Estimated by a model fitted to DFT

cubic V3Sb(100)/tetragonal Co2B(110) stack | ML-estimated r²SCAN+rVV10 | ideal work of separation 4.93 J/m^2
Cu3Au(111)/TiSi2(001) (C54 structure) interface | ML-estimated r²SCAN+rVV10 (remark: this method has passed no lab check, and failed one on pairs that react) | ideal work of separation 3.07 J/m^2
P-3m1 Ag2F(10-10) on I4/mcm Ir3Si(001) | ML-estimated r²SCAN+rVV10 | ideal work of separation 2.07 J/m^2
cubic RuAl(110)/trigonal Ta2C(01-11) stack | ML-estimated r²SCAN+rVV10 | ideal work of separation 4.42 J/m^2
tetragonal Zr2Ni(110)/tetragonal WSi2(110) stack | ML-estimated r²SCAN+rVV10 | ideal work of separation 4.09 J/m^2
hexagonal Ru2B3(10-12)/cubic ScPd3(100) stack | ML-estimated r²SCAN+rVV10 | ideal work of separation 4.06 J/m^2
rhombohedral CaCN2(01-12)/tetragonal Sr4P2O(001) stack | ML-estimated r²SCAN+rVV10 | ideal work of separation 0.62 J/m^2
orthorhombic Y3Ge5(011)/cubic YP(100) stack | ML-estimated r²SCAN+rVV10 | ideal work of separation 1.34 J/m^2
Ta(110)/Mo2C(110) (ζ-Fe2N structure) interface | ML-estimated r²SCAN+rVV10 (remark: this method has passed no lab check, and failed one on pairs that react) | ideal work of separation 4.7 J/m^2
hexagonal Ru(0001)/monoclinic ZrTe3(001) stack | ML-estimated r²SCAN+rVV10 | ideal work of separation 1.88 J/m^2
Hf(0001)/TiSi(110) (FeB structure) interface | ML-estimated r²SCAN+rVV10 (remark: this method has passed no lab check, and failed one on pairs that react) | ideal work of separation 3.22 J/m^2
W(110) [Im-3m]/rhombohedral Fe2O3(10-11) stack | ML-estimated r²SCAN+rVV10 (remark: this method failed a lab check: work of separation) | ideal work of separation 2.83 J/m^2
Sn(100) on B2O3(01−11) (trigonal boria structure) | ML-estimated r²SCAN+rVV10 (remark: this method failed a lab check: a work of adhesion's change between two substrates) | ideal work of separation 0.25 J/m^2
tetragonal Ta2Ni(101)/orthorhombic MgB7(010) stack | ML-estimated r²SCAN+rVV10 (remark: this method failed a lab check: work of separation) | ideal work of separation 4.45 J/m^2
hexagonal Y5Si3(10-10)/cubic NbN(100) stack | ML-estimated r²SCAN+rVV10 | ideal work of separation 2.15 J/m^2
Cmcm VB(010) on Fm-3m Pt(100) | ML-estimated r²SCAN+rVV10 | ideal work of separation 5.71 J/m^2
cubic GeTe(110)/cubic ZnS(110) stack | ML-estimated r²SCAN+rVV10 | ideal work of separation 0.3 J/m^2
cubic LaZn(110)/rhombohedral MgAl2Se4(0001) stack | ML-estimated r²SCAN+rVV10 (remark: this method failed a lab check: work of separation) | ideal work of separation 0.55 J/m^2
tetragonal Zr2Ni(101)/orthorhombic ZnSb(010) stack | ML-estimated r²SCAN+rVV10 (remark: this method failed a lab check: work of separation) | ideal work of separation 2.61 J/m^2
cubic LaCd(100)/hexagonal NbN(10-10) stack | ML-estimated r²SCAN+rVV10 | ideal work of separation 2.9 J/m^2
cubic CoCr2O4(110)/cubic Rb2Se(110) stack | ML-estimated r²SCAN+rVV10 | ideal work of separation 1.23 J/m^2
Ni(001)/NaCl(001) (rock salt structure) interface | ML-estimated r²SCAN+rVV10 (remark: this method failed a lab check: a work of adhesion's change between two substrates) | ideal work of separation 0.56 J/m^2
cubic Ni(111)/cubic Ag2MoO4(111) stack | ML-estimated r²SCAN+rVV10 (remark: this method failed a lab check: work of separation) | ideal work of separation 1.26 J/m^2
tetragonal Nb5Ge3(110)/cubic V3Sb(100) stack | ML-estimated r²SCAN+rVV10 | ideal work of separation 4.13 J/m^2
cubic ZrB12(110)/cubic Si(110) stack | ML-estimated r²SCAN+rVV10 (remark: this method failed a lab check: work of separation) | ideal work of separation 3.86 J/m^2
cubic Mg3NF3(100)/orthorhombic YF3(010) stack | ML-estimated r²SCAN+rVV10 | ideal work of separation 0.63 J/m^2
cubic Fe(110)/hexagonal Al5C3N(0001) stack | ML-estimated r²SCAN+rVV10 (remark: this method failed a lab check: work of separation) | ideal work of separation 1.8 J/m^2
tetragonal NbGa3(001)/hexagonal Re(0001) stack | ML-estimated r²SCAN+rVV10 | ideal work of separation 4.08 J/m^2
P213 PdGa(111) on R-3m Sr2NI(0001) | ML-estimated r²SCAN+rVV10 (remark: this method failed a lab check: work of separation) | ideal work of separation 0.55 J/m^2
Fm-3m Al(100) on P21/m TiS3(101) | ML-estimated r²SCAN+rVV10 (remark: this method failed a lab check: work of separation) | ideal work of separation 0.81 J/m^2
trigonal CaZn2P2(0001)/trigonal SnS2(0001) stack | ML-estimated r²SCAN+rVV10 | ideal work of separation 0.34 J/m^2
cubic LaTe(100)/monoclinic ZrTe3(001) stack | ML-estimated r²SCAN+rVV10 | ideal work of separation 1.21 J/m^2